Estimates, from a fitted model

Columns: ML-estimated microhardness [GPa]; ML-estimated Debye temperature θ_D [K]; ML-estimated highest phonon frequency [cm-1]; ML-estimated bulk modulus B [GPa]
VPrAs₃, 4.88 283 300 100
V5Pt3, 6.0 355 300 240
Au₂Al₃, 5.4 286 300 120
Pd₂Ir₂Co₂InMg₃, 5.2 278 300 140
Pt₈Pd₃Yb₆, 4.62 213 210 160
H₂N₃ [C2/c, #15], 0.75 273 3600 9
Hf0.39Nb0.61B2, 20.9 764 830 280
Mn₅SiGe₂, 7.4 411 400 100
Ti₀.₀₇V₀.₉₃C, 31.9 919 710 270
MgB1.86C0.14, 17.4 1027 880 140
Y₀.₉₄La₀.₀₆, 0.50 228 150 40
Zr₀.₉₃Y₀.₀₇O₁.₉₂₆, 12.2 556 730 190
Fe₁₅Ge₂₆, 6.1 413 300 140
CrNi8, 1.72 468 290 190
ZrAlHf₂, 7.5 250 280 110
Bi₁.₃₇Sb₀.₅₄₄₅Al₀.₀₀₅₅Pt, 4.88 201 170 120
ZnScMnCuSe, 4.16 294 270 79
TbLi₉Te₆, 1.51 245 340 30
Na0.68Pt0.32As, 2.61 216 280 40
Ag3O2, 1.72 181 520 80
Ge₂Pd₂Tm, 3.46 259 270 120
Ta3O4, 17.8 418 690 230
GdFeC2, 9.9 446 950 150
SmLiSi [P6̄2m, #189], 4.58 376 360 64
AuGd₂ [Pnma, #62], 1.97 171 130 61
Ag₀.₉₉Zn₀.₀₁, 1.08 225 170 100
MnSi4, 11.8 734 480 140
indium trichloride, 0.68 166 310 13
Pt3.25Rh0.75 [Fm-3m], 0.77 255 200 270
Zr0.81Te0.08Se1.92, 1.91 217 270 39
Ti0.6Sc0.4, 2.01 359 250 80
EuGd₀.₂Sc₀.₈CuS₃, 2.68 300 330 66